Estimates, from a fitted model

The room-temperature ML-estimated atomic volume for CaMn2Bi2Te4Cl4 is approximately 29.3 Å³ per atom.
The room-temperature ML-estimated atomic volume for Br2H2OTe is approximately 20.4 Å³ per atom.
The room-temperature ML-estimated atomic volume for H2O3 is approximately 8.74 Å³ per atom.
The room-temperature ML-estimated atomic volume for Co2I6Li3Sb [C2/m] is approximately 29.5 Å³ per atom.
The room-temperature ML-estimated atomic volume for Ca3Na2Se16Si6 is approximately 26.4 Å³ per atom.
The room-temperature ML-estimated atomic volume for the lutetium bismuth oxide LuBiO3 is approximately 15.17 Å³ per atom.
The room-temperature ML-estimated atomic volume for Rb2Ga6FeH2C5O2 is approximately 16.81 Å³ per atom.
The room-temperature ML-estimated atomic volume for the beryllium magnesium sodium phosphide Be3Mg6Na12P10 is approximately 20.4 Å³ per atom.
The room-temperature ML-estimated atomic volume for the Pr-Ga-Ag compound PrGa3Ag is approximately 19.76 Å³ per atom.
The room-temperature ML-estimated atomic volume for the scandium oxide ScO2 is approximately 11.90 Å³ per atom.
The room-temperature ML-estimated atomic volume for HfZr5Ag6Te9Se6 is approximately 24.4 Å³ per atom.
The room-temperature ML-estimated atomic volume for the Cs-Co-In compound Cs2CoIn12 is approximately 28.3 Å³ per atom.